# Learned estimates of DFT results for known or invented materials (not calculations)

compound & symmetry & system & functional & remark & result \\
\hline
monoclinic Ti₄Hf₇N₁₂ & C2/m, #12 & (111̄) face & ML-r2SCAN & - & E_surf 1.64 J/m2 \\
monoclinic C₄H₈ClF₂NO₂ & P2₁/c, #14 & - & ML-r2SCAN & without LO-TO splitting & highest-frequency Γ mode without LO–TO splitting 3367 1/cm \\
monoclinic Y₆In₃P₄RuO₂₅ & P2₁, #4 & - & ML-r2SCAN & - & hole effective mass 21.9 m0 \\
cubic RhSi(111) on top of ε-GaSe(0001) & - & - & ML-r2SCAN+rVV10 with HSE06 band edges & this method failed a lab check & Schottky barrier height for electrons 0.50 eV \\
stack with a mixed oxide of phosphorus (75%) and calcium (25%) between amorphous SiO₂ and amorphous HfO₂ & - & - & ML-r2SCAN & a learned potential made the glass; this method failed a lab check; the HfO2 is largely crystalline & threshold voltage shift ΔVth -0.546 V \\
rhombohedral KYS₂(101̄4) on a cubic GeTe(110) substrate & - & - & ML-r2SCAN+rVV10 with HSE06 band edges & - & Ev(KYS₂) - Ev(GeTe) -1.88 eV \\
orthorhombic TiZnCuKS₄ & Ama2, #40 & (100) face & ML-r2SCAN & - & ionization energy 4.51 eV \\
crystalline Sb/a-HfSiO₄ & - & - & ML-r2SCAN & a learned potential made the glass & unrelaxed work of adhesion 0.15 J/m2 \\